Throughout this document, values are a machine-learned model's estimates of what the named functional would produce, not calculations or measurements. Some random noise has been added.

The short answer is that the ML-HSE06 binding energy (energy released when two neutral defects form a neutral pair) for the nearest-neighbour pair of Bi at a site normally held by Ge and Nb substituting for Ge in Ge (Fd-3m) is 0.80 eV.
According to ML-HSE06, the total vacancy-dopant binding energy for a complex of one vacancy and two P and two B on adjoining lattice sites in silicon (remark: all defects neutral) equals about 4.7 eV.
[ML-r2SCAN+rVV10] The work of separation after relaxation for X1 oxyorthosilicate-type La2SiO5(-101) coated with Re(0001), with S at a dose of 2.8e14 cm^-2 at the boundary (remark: this method failed a lab check: a work of adhesion's change between two substrates) is about 0.9 J/m2.
Density functional theory with ML-HSE06 puts the sequential binding energy (energy with which the preformed neutral cluster holds one further neutral interstitial) for one Pd atom in an interstitial position added to a dopant-vacancy complex of composition N4V in silicon at 0.1 eV.
For the neutral-pair binding energy of a pair of adjacent defects in Si comprising Ti at an interstitial site and an interstitial Pd atom, ML-HSE06 yields about 1.5 eV.
The best-site segregation energy (interface minus semiconductor interior) obtained with ML-r2SCAN for a substitutional Ga atom at the junction of TiSi and SiGe(001) (remark: an idealized interface) is about -0.80 eV.
The ML-r2SCAN data give the bulk-to-interface segregation energy for the amorphous SiO1.22N0.52/Si(001) heterointerface hosting a substitutional Be atom (remark: an idealized interface; a learned potential made the glass) as -1.74 eV.
ML-HSE06 puts the pair stabilization energy (energy saved by combining two neutral defects into a neutral complex) for the first-neighbour pair formed by a vacancy on the Se sublattice and Bi on the Mo sublattice in monolayer MoSe2 at 2.43 eV.
In the ML-HSE06 description of Ag at an interstitial site immediately neighbouring a single Co interstitial in SiGe (F-43m), the pair dissociation energy (energy needed to split the neutral pair into isolated neutral defects) is 1.0 eV.
This section concerns Ag(111)/Sr2TiO4(001) (K2NiF4 structure) with 13.3 atoms/nm² of Cr between film and substrate (remark: not checked against measurements), whose work of adhesion (energy per area to part the interface into relaxed surfaces, leaving the impurity where the energy is lower) in ML-r2SCAN is 1.2 J/m2.
In ML-HSE06, the binding energy (neutral pair relative to its separate neutral parts, positive if bound) associated with H at an interstitial site and O occupying one Ge site in adjacent positions in the SiGe, ordered as zinc blende (the real alloy is random) lattice is 2.7 eV.
